Estimates for ideal, clean interfaces

estimated r2SCAN+rVV10 run on Pm-3m YMg(100) on R-3m Ba2NF(10-14) (remark: this method failed a lab check: work of separation) finished: work of separation = 0.99 J/m²
estimated r2SCAN+rVV10 run on Pm-3m HfIr3(111) on P3121 IrGe4(0001) finished: work of separation = 3.61 J/m²